ScSI (space group Pnma, #62) / ML-DFT-HSE06 / high-frequency dielectric constant ε∞: 5.38
Hf₂MnSi (space group Fm3̄m, #225) / ML-DFT-r2SCAN / G: 56 GPa